Surrogate-model predictions

ML-r²SCAN+rVV10 gives MnSb (10-10) [P63/mmc] on PtSn2 (111) [Fm-3m] a work of separation (WoS) of 1.11 J/m².

ML-r²SCAN+rVV10 gives MoSi2 (001) [I4/mmm] on ZnF2 (100) [P42/mnm] (remark: this method failed a lab check: work of separation) a work of separation (WoS) of 1.65 J/m².

ML-r²SCAN+rVV10 predicts that Y3Ge5 (001) [Fdd2] on Nb (110) [Im-3m] has a work of separation (WoS) of 3.15 J/m².

ML-r²SCAN+rVV10 gives Cs (110) [Im-3m] on Ba2Nb5O9 (001) [P4/mmm] a work of separation (WoS) of 0.78 J/m².